Li<sub>4</sub>SiO<sub>4</sub> (Cmcm) by ML-r2SCAN => K<sub>0</sub> 93 GPa